Formula, Symmetry, System, Method, Remark, Charge-state transition level (0/+1) referenced to the VBM [eV]
Ba1 Ge1 O6 Te1, P312, nitrogen substituting for oxygen, ML-DD-RSH-CAM, further charges may be stable, 2.8
As2 O1 Sr4, I4/mmm, fluorine substituting for oxygen, ML-DD-RSH-CAM, further charges may be stable, 2.1